ML-DFT-r2SCAN gives a C7H16N6O3(10-2) slab in P-1 a valence band maximum below the vacuum level of 5.69 eV.

ML-DFT-PBEsol gives Ru3Th2La in Pmmn a bulk elastic modulus of 103 GPa.

ML-r2SCAN+U+rVV10 gives KSnBr3 in Pnma (remark: without LO-TO splitting) a highest optical phonon frequency at Γ of 172 cm^-1.

ML-DFT-r2SCAN predicts that glassy (GeO2)0.564(SrO)0.331(Al2O3)0.105 (remark: a learned potential made the glass) has a predicted electronic gap counting tail states of 3.74 eV.

ML-r2SCAN+rVV10 predicts that CaB2O4 (001) [Pbcn] deposited on Bi2O2Te (103) [I4/mmm] (remark: this method failed a lab check) has a W_sep of 0.49 J/m2.

ML-r2SCAN+rVV10 predicts that GaGe2BiTe6 in R3 (temperature: 300) has an isotropic average of the lattice thermal conductivity tensor at 300 K without isotopic disorder (phonon Boltzmann equation, r2SCAN meta-GGA) of 1.24 W/m·K.

ML-DFT-r2SCAN predicts that Au4Si in Im-3m has a free-carrier plasma frequency of 3.86 eV.

ML-r2SCAN+rVV10 predicts that AlLaTe2S in I41cd has a heat of formation of -1.41 eV atom⁻¹.